Estimated by a model fitted to DFT

film of Cu(100) (Fm3̄m) on BaAu₂O₄(112) (I4₁/a) | estimated r²SCAN+rVV10 (remark: this method failed a lab check: work of separation) | ideal work of separation (W_sep) 2.8 J/m2
film of LiOH(001) (P4/nmm) on MgI₂(0001) (P3̄m1) | estimated r²SCAN+rVV10 | ideal work of separation (W_sep) 0.2 J/m2